Estimates, from a fitted model

# ML-estimated thermal conductivity [W/mK]; ML-estimated atomic volume [Å³/atom]
MgGe0.2Si0.8N2Yb0.02O0.03: 12.6 11.00
GeSe$_{0.91}$Te$_{0.09}$: 0.94 23.9
ZnSnAs$_{1.79}$P$_{0.21}$: 2.67 24.9
CeFe4Ge12: 2.79 16.12
LiNdS$_{2}$O$_{8}$: 2.10 12.41
Zr$_{4}$MnP$_{2}$: 6.4 17.72
Rb$_{3}$I$_{6}$Bi$_{2}$Cl$_{3}$: 0.236 40.8
SiAg3P7 (P21/m): 1.58 18.94
BaSrBiO$_{3}$F: 1.14 18.69
SrSiAg2GeSe5: 0.460 24.7
BaTiMn$_{2}$Te$_{2}$Se$_{3}$: 0.74 26.4
Y$_{0.42}$La$_{0.58}$ (P6$_{3}$/mmc): 9.3 35.4
K$_{2}$Ba$_{3}$Te$_{4}$: 1.10 42.1
CuAsCd: 7.3 18.01
KHo$_{2}$Br$_{7}$: 0.68 33.5
Ca$_{3}$GaSb$_{3}$: 1.48 29.4
Ba$_{6}$Ni$_{3}$Ge$_{2}$I$_{10}$: 0.429 36.8
Ba$_{2}$AsS$_{5}$: 1.24 26.8
LuAuSe$_{3}$: 1.28 24.6
CsNdGeSe$_{4}$: 0.71 31.5
CuAg$_{0.95}$Tl$_{0.05}$S: 0.378 17.98
CuCo$_{0.48}$Sn$_{1.52}$S$_{4}$: 1.00 19.90
RbAg2I3 (Pnma): 0.163 37.8
Cd$_{0.8}$Be$_{0.2}$Te: 1.76 30.9
Sc$_{1.47}$Yb$_{0.53}$Si$_{2}$O$_{7}$: 5.2 11.87
Cs$_{8}$ZrS$_{6}$O$_{24}$: 1.10 18.97
BeClH21N21: 2.36 9.62
K6Eu3Mg6Bi10: 1.37 34.3
GeTe$_{0.03}$Se$_{0.97}$: 1.28 23.4
Ca$_{2.88}$Fe$_{0.09}$Mn$_{0.03}$Al$_{2}$Ge$_{0.24}$Si$_{2.76}$O$_{12}$: 6.1 10.42
Sb$_{2}$PtS$_{4}$: 2.11 22.7
Li$_{9}$Tl$_{5}$SnTe$_{5}$S$_{4}$: 0.59 24.2